Approximate values from a learned model

Calculations on monoclinic PdSb$_4$Se$_3$ (space group Pm, No. 6) with ML-r2SCAN+rVV10 yield a density of electronic states at ε$_F$ of 0.228 per eV per atom.
Calculations on orthorhombic BScAs$_2$ (space group Pma2, No. 28) with ML-r2SCAN+rVV10 yield a density of electronic states at ε$_F$ of 0.104 per eV per atom.
With ML-r²SCAN, we obtain for tetragonal Ir$_6$RuTi (space group P4/mmm, No. 123) a density of electronic states at ε$_F$ of 0.75 per eV per atom.
With ML-r²SCAN, we obtain for cubic MgV$_3$ (space group Pm$\bar{3}$n, No. 223) a density of electronic states at ε$_F$ of 0.81 per eV per atom.
Calculations on tetragonal BiGa$_4$Ag$_3$La$_2$ (space group P$\bar{4}$m2, No. 115) with ML-r²SCAN yield a density of electronic states at ε$_F$ of 0.373 per eV per atom.
Calculations on Ru3P4 (space group C2/c) with ML-r2SCAN+rVV10 yield a density of electronic states at ε$_F$ of 0.308 per eV per atom.
With ML-r²SCAN, we obtain for monoclinic AuCa$_3$N$_4$ (space group C2/m, No. 12) a density of electronic states at ε$_F$ of 0.336 per eV per atom.
With ML-r²SCAN, we obtain for rhombohedral Zn$_5$Co$_3$Er$_2$ (space group R3, No. 146) a density of electronic states at ε$_F$ of 0.499 per eV per atom.
Calculations on CaTi2Te26Pt5 (space group C2/m) with ML-r²SCAN yield a density of electronic states at ε$_F$ of 0.345 per eV per atom.
With ML-r²SCAN, we obtain for TiAl12 (space group I4/m) a density of electronic states at ε$_F$ of 0.479 per eV per atom.
Calculations on rhombohedral ZrAlN$_2$ (space group R$\bar{3}$m, No. 166) with ML-r²SCAN yield a density of electronic states at ε$_F$ of 0.228 per eV per atom.
With ML-r²SCAN, we obtain for rhombohedral Sn$_4$Al$_3$ (space group R$\bar{3}$m, No. 166) a density of electronic states at ε$_F$ of 0.402 per eV per atom.